Machine-learning estimates, not calculations

Q: What does estimated HSE06 give for F migration by the vacancy mechanism in ZnTe [F-43m] (zinc-blende, on Te's site, paired with a vacancy of Te, charge +3)?
A: The migration barrier is 1.44 eV.

Q: What does ML-predicted HSE06 give for migration of the sulfur interstitial in GaP (charge state 0)?
A: The migration barrier is 1.06 eV.